ML-r²SCAN+rVV10 predicts that Cmc21 SrBi2Ta2O9(100) on P-4m2 AlInP2(001) [zincblende (100)] (remark: this method failed a lab check) has an interfacial work of separation of 1.22 J/m².
ML-r2SCAN meta-GGA gives Ba2Lu4PdPtO10 (space group #62) a modulus of elasticity in shear of 66 GPa.
ML-r2SCAN meta-GGA predicts that C in Al at 500 K has a grain boundary segregation free energy of -0.49 eV.
ML-r2SCAN meta-GGA gives ErMnSi(100) surface (space group #62) a work function Φ of 2.76 eV.